According to ML-r2SCAN, Ti3N4 in Pnma has a mean electron effective mass of 0.88 electron masses.

According to ML-r²SCAN+U+rVV10, MnAg2Na2I6 in P21 has a mean electron effective mass of 0.45 electron masses.

At the ML-r²SCAN+U level, Sr3NiO4 in I4/mmm shows a mean electron effective mass of 2.29 electron masses.

At the ML-r²SCAN+rVV10 level, SbAs3N4O8F24 in Cmmm shows a mean electron effective mass of 20.0 electron masses.